Compound	Symmetry	Method	Reflectance at the dip [%]
Ti4CN	Imma	ML-r²SCAN	39.4
Sr2LaMg2In2	R-3m	ML-r²SCAN	46.9
Zr3V6Ga5C10	No. 148	ML-r²SCAN	43.6
Ta5P4	No. 87	ML-r²SCAN	45.0